Estimated by a model fitted to DFT

- tetragonal AgAlS₂(101)/tetragonal TlInSe₂(211) interface: ML-estimated r2SCAN+rVV10 work of separation 0.7 J/m^2
- hexagonal Zr₅Si₃(101̄0)/tetragonal AlInP₂(100) [zincblende (110)] interface: ML-estimated r2SCAN+rVV10 (remark: this method failed a lab check: work of separation) work of separation 2.6 J/m^2
- Immm V3B4(001) on Fmmm Cs2P3(001): ML-estimated r2SCAN+rVV10 (remark: this method failed a lab check: work of separation) work of separation 0.3 J/m^2
- Pt(001)/TiAl-terminated Ti₃AlC(001) (antiperovskite structure) interface: ML-estimated r2SCAN+rVV10 (remark: this method has passed no lab check, and failed one on pairs that react) work of separation 5.3 J/m^2
- orthorhombic Cs₂S₃(110)/trigonal Se(101̄0) interface: ML-estimated r2SCAN+rVV10 work of separation 0.3 J/m^2
- face-centered cubic Au(111)/cubic TmAu(100) interface: ML-estimated r2SCAN+rVV10 work of separation 3.3 J/m^2
- orthorhombic V₂C(110)/cubic YN(100) interface: ML-estimated r2SCAN+rVV10 (remark: this method failed a lab check: work of separation) work of separation 2.4 J/m^2
- Cu(001)/BaO-terminated BaZrO₃(001) (cubic perovskite structure) interface: ML-estimated r2SCAN+rVV10 (remark: this method failed a lab check: a work of adhesion's change between two substrates) work of separation 0.8 J/m^2
- P63/mmc Re(10-10) on P4/mmm TaRu(111): ML-estimated r2SCAN+rVV10 work of separation 4.8 J/m^2
- hexagonal NbN(101̄1)/orthorhombic ZrGe₂(010) interface: ML-estimated r2SCAN+rVV10 work of separation 3.7 J/m^2
- orthorhombic BaI₂(001)/trigonal Pr₂O₂S(0001) interface: ML-estimated r2SCAN+rVV10 work of separation 0.4 J/m^2
- Cmce Ga(111) on Fm-3m Au(110): ML-estimated r2SCAN+rVV10 work of separation 2.2 J/m^2
- cubic PtSn₂(110)/rhombohedral NaScO₂(101̄4) interface: ML-estimated r2SCAN+rVV10 (remark: this method failed a lab check: work of separation) work of separation 0.5 J/m^2
- tetragonal WSi₂(001)/cubic BaS(100) interface: ML-estimated r2SCAN+rVV10 (remark: this method failed a lab check: work of separation) work of separation 0.8 J/m^2
- hexagonal Ti₂AlC(0001)/orthorhombic ZnSb(010) interface: ML-estimated r2SCAN+rVV10 (remark: this method failed a lab check: work of separation) work of separation 3 J/m^2
- orthorhombic TiSi(110)/cubic CsAu(110) interface: ML-estimated r2SCAN+rVV10 (remark: this method failed a lab check: work of separation) work of separation 1.1 J/m^2